Estimated by a model fitted to DFT

Calculations on a film of Ti3AlN(110) on Bi(0001) with ML-r2SCAN+rVV10 yield an interface separation energy of 2.4 J/m².

With ML-r2SCAN+rVV10, we obtain for a film of Nb3B2(100) on CuSbS2(001) (remark: this method failed a lab check: work of separation) an interface separation energy of 3.6 J/m².

Calculations on a film of BaAg5(11-21) on TaSe3(001) with ML-r2SCAN+rVV10 yield an interface separation energy of 1.1 J/m².

With ML-r2SCAN+rVV10, we obtain for a film of MgO2H2(0001) on MgB9N(0001) an interface separation energy of 0.6 J/m².